These calculated values have been blurred a little, so none is exact

Q: What does approximate HSE06 give for the (F(O)–H(i)) defect complex in monoclinic hafnium(IV) oxide (P21/c)?
A: The binding energy (positive = bound) for F(O)⁺ + H(i)⁺ -> (F(O)-H(i))²⁺ is -0.17 eV.

Task: estimate the approximate HSE06 result for the (Au(Si)–Sn(Si)) defect complex in elemental silicon (Si).
Answer: binding energy (positive = bound) for neutral pair from neutral constituents 0.08 eV